| compound | symmetry | functional | absolute value of the spin polarization at E_F [%] |
|---|---|---|---|
| molybdenum cobalt arsenide Mo₂CoAs₃ | #62 | ML-r2SCAN meta-GGA | 0.0 |